Estimated by a model fitted to DFT

trigonal Sc₂C(0001) on rhombohedral NiS(101̄1) by ML-r2SCAN+rVV10 -> interfacial work of separation 3.6 J m-2
I4/mcm AgAuF4(100) on Pnma CaSnO3(010) by ML-r2SCAN+rVV10 -> interfacial work of separation 1.2 J m-2